# Machine-learning estimates for real and hypothetical materials (not first-principles results)

Within ML-r2SCAN+rVV10, Ac3InO6 (Cmc21) is found to have a cohesive energy of 6.38 eV/atom.